formula & symmetry & theory & remark & result \\
\hline
RbK2RuO4 & I-4m2 & ML-r²SCAN shifted to the HSE06 gap & - & η_max of an ideal 0.5 μm thick solar cell (direct transitions only) 6.5 % \\
triclinic H₃Cu₂Fe₂O₈ & P-1, #2 & ML-r²SCAN+U shifted to the HSE06 gap & - & refractive index at 589 nm 2.62 \\
tetragonal ordered TiAl₀.₂₅Ga₂.₇₅ & P4mm, #99 & ML-r2SCAN & - & imaginary dielectric function ε_2 (interband only) at 3 eV 23.9 \\
orthorhombic YPt₂Si & Pnma, #62 & ML-r2SCAN & - & real part ε_1 of the complex permittivity for 633 nm light 7.1 \\
HfNb2Zr6 & R-3m & ML-r2SCAN & - & imaginary dielectric function ε_2 (interband only) at 0.5 eV 109 \\
rhombohedral CaCuZnAl & R3m, #160 & ML-r2SCAN & - & lowest plasmon energy 12.1 eV \\
rhombohedral La₃Mn₂Sb₃O₁₄ & R-3m, #166 & ML-r²SCAN+U shifted to the HSE06 gap & - & long-wavelength index of refraction 1.97 \\
orthorhombic SrScAgTe₃ & Cmcm, #63 & ML-r²SCAN+rVV10 and r²SCAN & - & polaron mass for holes 0.39 m0 \\
Tl(0001) coating on TaB(101) & - & ML-r²SCAN+rVV10 & - & interfacial distance 2.17 Å \\
monoclinic ordered La₂CsAs₀.₅P₀.₅ & P2/m, #10 & ML-r²SCAN+rVV10 & - & elastic stiffness constant C66 10.8 GPa \\
amorphous Hf47Au27Bi26 oxide & - & ML-r²SCAN with HSE06's shift & a learned potential made the glass; this method failed a lab check & refractive index at 633 nm 2.225 \\
trigonal Mo₃SeI₄Cl₃ & P3, #143 & ML-r²SCAN+U+rVV10 & - & conduction-band effective mass parallel to the ab plane 2.35 m0 \\